| Formula | Space group | System | Functional | Remark | Formation energy with Fermi level in mid gap [eV] |
|---|---|---|---|---|---|
| Sr6Ca3TaN3F14 | Fdd2 | O on N's site, in the growth that favours it most | ML-r2SCAN with HSE06 band edges | further charges may be stable | -0.01 |